Pd3AuP8 in R-3 by ML-r2SCAN -> elastic tensor component C12 87 GPa
BaMgAgZr in R3m by ML-r2SCAN -> elastic tensor component C12 29 GPa
SrLaCu6Ni2 in I4mm by ML-r2SCAN -> elastic tensor component C12 61 GPa
TiAl8 in C2/m by ML-r2SCAN -> elastic tensor component C12 71 GPa
Ta2CoBi2MoO12 in P-1 by ML-r2SCAN+U -> elastic tensor component C12 67 GPa
LiMnO(PO4) in P-1 by ML-r2SCAN+U -> elastic tensor component C12 64 GPa
Y4Ge3Ag in Pmm2 by ML-r2SCAN -> elastic tensor component C12 65 GPa
Hf2NbIr in P4/mmm by ML-r2SCAN -> elastic tensor component C12 155 GPa
Ba2Ni2ZrS5 in C2/m by ML-r2SCAN -> elastic tensor component C12 39 GPa
K2SeSBrO4F in P-1 by ML-r2SCAN -> elastic tensor component C12 11 GPa
La2PtZn2 in C2/m by ML-r2SCAN -> elastic tensor component C12 55 GPa
Ta5Nb4Sc in P4/mmm by ML-r2SCAN -> elastic tensor component C12 133 GPa